Formula	Symmetry	Theory	Estimated band gap E_g [eV]
cubic Sr-Sc-Zn compound SrScZn4	F-43m, #216	ML-r2SCAN	0.00
orthorhombic barium scandium silicide Ba3Sc2Si3	Cmcm, #63	ML-r2SCAN+rVV10	0.00
monoclinic yttrium chromium selenide Y5CrSe6	C2/m, #12	ML-r2SCAN+rVV10	0.00
tetragonal titanium tungsten antimonide Ti2WSb	P4/mmm, #123	ML-r2SCAN	0.00